a-SiO₂/a-HfO₂ interface with Sc–Sr oxide interlayer (cation ratio 75:25); ML-r2SCAN (remark: a learned potential made the glass; this method failed a lab check; the HfO2 is largely crystalline); threshold shift -0.453 V
BaGeO2 (R-3m); ML-HSE06, on the structure from r2SCANh; electronic permittivity in HSE06 4.13
rhombohedral AlO₂H (R3̄m, no. 166), point defect V_O; ML-DD-RSH-CAM (remark: further charges may be stable); transition level above valence band (+1/0) 5.24 eV
orthorhombic Ca₃Ni₄Al₄ (100) (Immm, no. 71); ML-r2SCAN; work function 3.42 eV